Task: estimate the ML-r2SCAN meta-GGA result for CuRu3Si4 (Amm2, orthorhombic).
Answer: ρ(300 K) 30.3 μΩ·cm

Q: What does ML-r2SCAN meta-GGA give for Y3Mg9Rh2 (Immm)?
A: The ρ(300 K) is 36.7 μΩ·cm.

Q: What does ML-PBEsol with spin–orbit coupling give for Yb8Te (P222_1, orthorhombic)?
A: The ρ(300 K) is 52 μΩ·cm.

Q: What does ML-r2SCAN meta-GGA give for Sn2PtMg (I-4m2, tetragonal)?
A: The ρ(300 K) is 29.9 μΩ·cm.

Q: What does ML-r2SCAN meta-GGA give for FZnIn (Cmcm)?
A: The ρ(300 K) is 31.7 μΩ·cm.

Q: What does ML-DFT (PBEsol) give for Au3Ba (R-3m, rhombohedral)?
A: The ρ(300 K) is 27.6 μΩ·cm.

Task: estimate the ML-PBEsol with spin–orbit coupling result for MnLi2Si3 (P6_3/mmc, hexagonal).
Answer: ρ(300 K) 60 μΩ·cm

Task: estimate the ML-PBEsol with spin–orbit coupling result for Ni6FeMn (Fm-3m, cubic).
Answer: ρ(300 K) 3.36 μΩ·cm

Task: estimate the ML-r2SCAN meta-GGA result for Bi10NiIn3La3 (Pnma, orthorhombic).
Answer: ρ(300 K) 95 μΩ·cm

Q: What does ML-r2SCAN meta-GGA give for Al3Ag2Pr (P6/mmm, hexagonal)?
A: The ρ(300 K) is 17.5 μΩ·cm.

Task: estimate the ML-DFT (PBEsol) result for Nb4Ti2Lu4N5Cl8 (Imm2, orthorhombic).
Answer: ρ(300 K) 75 μΩ·cm

Task: estimate the ML-PBEsol with spin–orbit coupling result for NiBi8Pd7S8 (P213).
Answer: ρ(300 K) 82 μΩ·cm

Task: estimate the ML-PBEsol with spin–orbit coupling result for Hg7Cs2 (P-3m1, trigonal).
Answer: ρ(300 K) 80 μΩ·cm

Q: What does ML-PBEsol with spin–orbit coupling give for La2O (P-1, triclinic)?
A: The ρ(300 K) is 141 μΩ·cm.

Q: What does ML-r2SCAN meta-GGA give for Mg4N3 (R-3m, rhombohedral)?
A: The ρ(300 K) is 49 μΩ·cm.

Task: estimate the ML-r2SCAN meta-GGA result for Sn2V3S2 (R-3m, rhombohedral).
Answer: ρ(300 K) 87 μΩ·cm

Q: What does ML-r2SCAN meta-GGA give for In2IrLi (Fm-3m, cubic)?
A: The ρ(300 K) is 9.9 μΩ·cm.

Task: estimate the ML-DFT (PBEsol) result for Bi4Cr2O (I4/mmm).
Answer: ρ(300 K) 72 μΩ·cm

Q: What does ML-r2SCAN meta-GGA give for La4As3 (I-43d, cubic)?
A: The ρ(300 K) is 211 μΩ·cm.

Task: estimate the ML-r2SCAN meta-GGA result for V6TlSe8 (P-6, hexagonal).
Answer: ρ(300 K) 254 μΩ·cm

Q: What does ML-r2SCAN meta-GGA give for Sc3GaC (Pm-3m)?
A: The ρ(300 K) is 54 μΩ·cm.

Task: estimate the ML-r2SCAN meta-GGA result for V2Sn2MoC3 (C2/m).
Answer: ρ(300 K) 34.9 μΩ·cm

Q: What does ML-PBEsol with spin–orbit coupling give for ZrRuGa (P-62c)?
A: The ρ(300 K) is 201 μΩ·cm.

Task: estimate the ML-DFT (PBEsol) result for RhCu4In (C2).
Answer: ρ(300 K) 9.8 μΩ·cm